Estimated by a model fitted to DFT

When rhombohedral PdCoO2(01-15)/zircon-type HfSiO4(101) is calculated with ML-estimated r²SCAN+rVV10 (remark: this method failed a lab check: work of separation), the interfacial work of separation is 1.41 J m⁻².
We ran ML-estimated r²SCAN+rVV10 on I4/mmm Gd2BiO2(103) on P6/mmm ThIr5(10-10) and found that its interfacial work of separation is 2.34 J m⁻².
When P-3m1 Ag2F(01-11) on R-3m Pt3Te4(0001) is calculated with ML-estimated r²SCAN+rVV10, the interfacial work of separation is 0.8 J m⁻².
When cubic Laves phase HfMo2(111)/tetragonal CoSn2(110) is calculated with ML-estimated r²SCAN+rVV10, the interfacial work of separation is 4.33 J m⁻².
When a film of Ca(001) on fluorite-type CoSi2(110) is calculated with ML-estimated r²SCAN+rVV10 (remark: this method has passed no lab check, and failed one on pairs that react), the interfacial work of separation is 2.31 J m⁻².
When tetragonal Sn(100)/hexagonal YGa2(11-20) is calculated with ML-estimated r²SCAN+rVV10, the interfacial work of separation is 1.49 J m⁻².
When Fm-3m PbTe(110) on R-3m CuGaO2(01-12) is calculated with ML-estimated r²SCAN+rVV10, the interfacial work of separation is 0.54 J m⁻².
We ran ML-estimated r²SCAN+rVV10 on rhombohedral Ni3Se2(11-20)/α-GaGeTe(0001) (remark: this method failed a lab check: work of separation) and found that its interfacial work of separation is 1.06 J m⁻².